Calculated results with some random noise added

According to approximate HSE06, the Sn_Ga substitutional defect in the first coordination shell of substitutional Fe on the Ga site in wurtzite GaN (space group P63mc) has a location of ε(+1/0) above the valence band edge of 2.18 eV.
At the approximate HSE06 level, an extra, interstitial copper atom beside calcium at an aluminum site in alpha-Al2O3 (remark: the host may rearrange around Ca_Al–Cu_i(-2)) shows a transition level for 0/-2 relative to the VBM of 7.34 eV.